Rough figures, taken from calculations and perturbed at random

| crystal | case | theory | remark | transition level above valence band (0/-2) [eV] |
|---|---|---|---|---|
| monoclinic hafnium oxide | Sn–S defect pair (Sn_{Hf}–S_{O}) | approximate HSE06 | a level of S_O–Sn_Hf may be missing | 4.58 |